Estimated by a model fitted to DFT

We ran ML-estimated HSE06 on interstitial Fe diffusion in C in Fd-3m (diamond-cubic, charge +2) and found that its migration enthalpy is 2.11 eV.

When Ga on In's site next to Si on In's site in zinc-blende InP is calculated with surrogate HSE06, the binding energy, neutral complex from neutral partners is -0.04 eV.